Machine-learning estimates, not calculations

Formula; Symmetry; System; Functional; Remark; Result
diamond cubic Si; Fd-3m; Pt on Si's site next to interstitial Ni; ML-predicted HSE; shallow levels aren't counted; charge-state transition level (1+/0) referenced to the VBM 0.25 eV
wurtzite ZnO; -; interstitial Mn diffusion, neutral; estimated HSE; -; migration barrier 0.58 eV
CuAu-I ordered GaInAs2; P-4m2; Fe–vacancy complex (Fe_In–v_In), ordered alloy phase; ML-predicted HSE; shallow levels aren't counted; charge-state transition level (0/1-) referenced to the VBM 0.16 eV
hexagonal La2O3; -; Na–Na complex (Na_La–Na_i); ML-HSE; shallow levels aren't counted; charge-state transition level (1+/1-) referenced to the VBM 0.98 eV
wurtzite GaN; P63mc; Sr on Ga's site next to interstitial Na; ML-predicted HSE; shallow levels aren't counted; charge-state transition level (1+/0) referenced to the VBM 0.33 eV
h-BN; -; P–F complex (P_N–F_i); ML-HSE; -; pair binding energy (positive if bound) for (P_N–F_i) (q = +1) from P_N (q = 0) + F_i (q = +1) 3.14 eV
tetragonal SnO; -; N–Cu complex (N_O–Cu_i); estimated HSE; -; pair binding energy (positive if bound) for (N_O–Cu_i) (q = 0) from N_O (q = -1) + Cu_i (q = +1) 0.55 eV
quartz (SiO2); P3_221; Cu–Na complex (Cu_i–Na_i); ML-predicted HSE; -; pair binding energy (positive if bound) for neutral defects 3.96 eV
rhombohedral AlLaO3; -; Ba–Lu complex (Ba_Al–Lu_Al); surrogate HSE; -; pair binding energy (positive if bound) for (Ba_Al–Lu_Al) (q = 0) from Ba_Al (q = 0) + Lu_Al (q = 0) 0.13 eV
baddeleyite-type HfO2; -; As–C complex (As_Hf–C_O); ML-HSE; -; pair binding energy (positive if bound) for (As_Hf–C_O) (q = +7) from As_Hf (q = +1) + C_O (q = +6) -0.74 eV
4H-SiC; P63mc; I on Si's site next to Ti on Si's site; estimated HSE; -; pair binding energy (positive if bound) for EF at midgap 0.31 eV
beta-Si3N4; -; Sr–Ti complex (Sr_Si–Ti_Si); ML-predicted HSE; -; pair binding energy (positive if bound) for (Sr_Si–Ti_Si) (q = 0) from Sr_Si (q = 0) + Ti_Si (q = 0) 0.68 eV